Estimates for ideal, clean interfaces

estimated r2SCAN+rVV10 predicts that the Ni<sub>3</sub>P(110) [I-4]/LaNi<sub>2</sub>(111) [Fd-3m] interface has a work of separation per unit area of 2.6 J/m².

estimated r2SCAN+rVV10 gives the NdSe(100) [Fm-3m]/OsSb<sub>2</sub>(110) [Pnnm] interface (remark: this method failed a lab check: work of separation) a work of separation per unit area of 1.3 J/m².

estimated r2SCAN+rVV10 gives the SmRh(110) [Pm-3m]/YCu<sub>5</sub>(0001) [P6/mmm] interface a work of separation per unit area of 2.9 J/m².

estimated r2SCAN+rVV10 gives the Mg(0001) [P6<sub>3</sub>/mmc]/SnO(001) [P4/nmm] interface (remark: this method failed a lab check: work of separation) a work of separation per unit area of 0.4 J/m².

estimated r2SCAN+rVV10 predicts that Im-3m Cs(110) on P4/mmm PdHg(101) has a work of separation per unit area of 1 J/m².

estimated r2SCAN+rVV10 gives Ca(001) on NaCl(001) (rock salt structure) (remark: this method failed a lab check: a work of adhesion's change between two substrates) an interface separation energy of 0.2 J/m².

estimated r2SCAN+rVV10 predicts that the ZrNi<sub>3</sub>(10-11) [P6<sub>3</sub>/mmc]/MgSe(100) [Fm-3m] interface (remark: this method failed a lab check: work of separation) has a work of separation per unit area of 1.7 J/m².

estimated r2SCAN+rVV10 predicts that I4/mmm HfH2(112) on Pbcn W2C(010) has a work of separation per unit area of 3.8 J/m².

estimated r2SCAN+rVV10 predicts that In(101) on a PtCoO<sub>2</sub>(11−20) (delafossite structure) substrate (remark: this method has passed no lab check, and failed one on pairs that react) has an interface separation energy of 2.1 J/m².

estimated r2SCAN+rVV10 predicts that the TmTl(100) [Pm-3m]/RbSmS<sub>2</sub>(0001) [R-3m] interface (remark: this method failed a lab check: work of separation) has a work of separation per unit area of 0.4 J/m².

estimated r2SCAN+rVV10 predicts that the TmTl(111) [Pm-3m]/CuSe<sub>2</sub>(101) [Pnnm] interface has a work of separation per unit area of 3 J/m².

estimated r2SCAN+rVV10 gives the Pd<sub>16</sub>S<sub>7</sub>(110) [I-43m]/Hf<sub>3</sub>AlN(001) [Cmcm] interface a work of separation per unit area of 4.1 J/m².

estimated r2SCAN+rVV10 predicts that Pm-3m PdCu3(100) on F-43m GaP(100) (remark: this method failed a lab check: work of separation) has a work of separation per unit area of 2.9 J/m².

estimated r2SCAN+rVV10 gives P63/mmc Ti3Al(10-10) on P6/mmm NbB2(10-11) a work of separation per unit area of 4.1 J/m².

estimated r2SCAN+rVV10 gives the BaMg<sub>2</sub>Bi<sub>2</sub>(10-11) [P-3m1]/SrCaGe(100) [Pnma] interface a work of separation per unit area of 0.9 J/m².

estimated r2SCAN+rVV10 predicts that Fm-3m Co(110) on I-42d CuBS2(101) (remark: this method failed a lab check: work of separation) has a work of separation per unit area of 2.3 J/m².

estimated r2SCAN+rVV10 predicts that the ThRh<sub>3</sub>(111) [Pm-3m]/V(100) [Im-3m] interface has a work of separation per unit area of 4.4 J/m².

estimated r2SCAN+rVV10 gives the ZnWO<sub>4</sub>(010) [P2/c]/PbSe(100) [Fm-3m] interface a work of separation per unit area of 0.5 J/m².

estimated r2SCAN+rVV10 predicts that the Cu<sub>3</sub>Au(100) [Pm-3m]/La<sub>2</sub>Pd<sub>2</sub>O<sub>5</sub>(100) [P4<sub>2</sub>/m] interface (remark: this method failed a lab check: work of separation) has a work of separation per unit area of 1.4 J/m².